Estimated by a model fitted to DFT

Task: estimate the ML-estimated r2SCAN+rVV10 result for a TiSb2(101) (I4/mcm)/Ir(111) (Fm-3m) junction.
Answer: work of separation (WoS) 3.3 J m-2

Q: What does ML-estimated r2SCAN+rVV10 give for P63/mmc Zr2InN(0001) on I41/amd Sn(100)?
A: The work of separation (WoS) is 3.4 J m-2.